Neural-network predictions for possibly hypothetical materials.

Mg4Ta8CoSn3Ge4Pt4 (P-1)
functional: ML-DD-RSH-CAM with spin-orbit coupling
estimated energy band gap: 0.57 eV

Mg₃PAs (No. 221)
functional: ML-DD-r2SCANH with spin-orbit coupling
estimated energy band gap: 1.91 eV

Rb₂ULaSe₄ (No. 1)
functional: ML-DFT-HSE06
estimated energy band gap: 1.12 eV

K₁₁La₁₃N₂S₂₃ (No. 6)
functional: ML-HSEsol
estimated energy band gap: 2.01 eV

MnHC₂O₃ (No. 14)
functional: ML-DFT-HSE06
estimated energy band gap: 2.97 eV

InSb₃O₉ (No. 15)
functional: ML-DFT-HSE06
estimated energy band gap: 2.66 eV

Li₂Er₂Ti₂RuO₁₀ (No. 14)
functional: ML-DFT-HSE06
remark: 4f levels left out
estimated energy band gap: 1.97 eV

Mn₅Fe₅Ge₂O₁₆ (No. 71)
functional: ML-DFT-HSE06
estimated energy band gap: 1.71 eV